Every entry in this file is a machine-learned estimate of what the listed functional would return, not a calculated or measured result. Some random noise has been added.

For a monovacancy with one Al and three C substituted in its first shell in silicon, ML-predicted HSE06 gives the full dissociation energy (cost of separating the cluster into a vacancy and individual dopants, all neutral) as about 2.48 eV.
The predicted defect-pair binding energy (all species neutral, positive for attraction) for one Cd atom in place of a host Ge atom in the first coordination shell of an extra Ta atom between lattice sites in Ge (Fd-3m), using ML-predicted HSE06, is 1.3 eV.
In ML-predicted HSE06, the neutral-pair binding energy (positive when the pair is more stable than its separate neutral parts) associated with interstitial Zr with Bi at a site normally held by Si as its nearest neighbour in SiGe (F-43m) is about -0.3 eV.
[ML-predicted HSE06] The stepwise interstitial binding energy for a monovacancy with four Mg substituted in its first shell in germanium with one vanadium atom in an interstitial position attached (remark: all defects neutral) is 2.4 eV.
Estimated binding energy (separated minus paired, all defects neutral) for the Fe_i defect and Be substituting for Ge in adjacent positions in the Ge (Fd-3m) lattice (ML-predicted HSE06): 1.6 eV.
The attachment energy (one extra neutral interstitial joining a neutral cluster, positive if bound) for Na at an interstitial site added to a vacancy with one B on neighbouring lattice sites in Ge (Fd-3m), according to ML-predicted HSE06, is 2.07 eV.
In ML-predicted HSE06, the binding energy (drop in energy from two distant neutral defects to one neutral pair) associated with the nearest-neighbour pair of Pt at an interstitial site and a single Cr atom replacing Si in SiGe (F-43m) is 1.6 eV.
For SiGe (F-43m) containing Ca on the Si sublattice and one Cr atom in place of a host Si atom as nearest neighbours, the neutral-pair binding energy (positive when the pair is more stable than its separate neutral parts) at the ML-predicted HSE06 level of theory is about 0.8 eV.
The entry for the dopant-decorated vacancy Se4V in Si after capturing the H_i defect (remark: all defects neutral) records the ML-predicted HSE06 interstitial-to-cluster binding energy as 1.21 eV.
According to ML-predicted HSE06, the overall binding energy for a vacancy decorated with two Mg and one Be on adjacent substitutional sites in germanium (remark: all defects neutral) equals 3.1 eV.
For the W interstitial added to a vacancy whose nearest neighbours include two Se in germanium, we find the ML-predicted HSE06 interstitial detachment energy (cost of moving the added interstitial far from the cluster, all species neutral) to be about 2.17 eV.
For the neutral binding energy (referenced to the two isolated neutral defects, positive if pairing is favoured) for the 1NN complex of substitutional C on the Ge site with Cd substituting for Ge in SiGe (F-43m), the ML-predicted HSE06 value is 0.3 eV.
The ML-predicted HSE06 number for the total cluster binding energy of a vacancy whose nearest neighbours include two N and two As in Si (Fd-3m) (remark: all defects neutral) is 8.2 eV.
In ML-predicted HSE06, the capture energy (drop in energy on adding one neutral interstitial to the neutral cluster) associated with the defect in Ge made by adding interstitial vanadium to a vacancy decorated with three Ga on adjacent substitutional sites is 2.0 eV.
If you need the trapping energy (energy released when the neutral cluster binds one more neutral interstitial) for Cl at an interstitial site held at a dopant-vacancy complex of composition As3V in germanium, ML-predicted HSE06 gives 2.4 eV.
The ML-predicted HSE06 prediction for the interstitial detachment energy (cost of moving the added interstitial far from the cluster, all species neutral) of the Ti_i defect added to the N3V complex in germanium is 4.0 eV.
At the ML-predicted HSE06 level, the neutral-interstitial binding energy for Si (Fd-3m) containing a single Ti interstitial attached to a vacant site bordered by three Te in substitutional positions is about 1.3 eV.
ML-predicted HSE06 puts the defect-defect binding energy for a single Pd interstitial directly beside substitutional Cd on the Ge site in Ge (Fd-3m) (remark: all defects neutral) at 1.2 eV.
